ML estimates for known or invented materials (not first-principles results)

When the (10-12) surface of TaTiB4 (P6/mmm) is calculated with ML-r²SCAN, the specific surface energy is 2.53 J m-2. We ran ML-r²SCAN on the (105) face of Li3P3SrZn2 (#139) and found that its specific surface energy is 0.64 J m-2. When the (101) face of Nb4Si3W (#140) is calculated with ML-r²SCAN, the specific surface energy is 2.45 J m-2. We ran ML-r²SCAN on the (031) face of ordered Ba0.75Sr0.25O (#38) and found that its specific surface energy is 0.52 J m-2. When the (210) face of Ba7BeGa16Se16Te16 (#3) is calculated with ML-r²SCAN, the specific surface energy is 0.36 J m-2. When the (010) face of Bi2MoO5 (#14) is calculated with ML-r²SCAN, the specific surface energy is 0.44 J m-2. When the (110) surface of HfTi5C4 (C2/m) is calculated with ML-r²SCAN, the specific surface energy is 2.23 J m-2. We ran ML-r²SCAN on the (10-12) face of ω-Hf and found that its specific surface energy is 2.12 J m-2.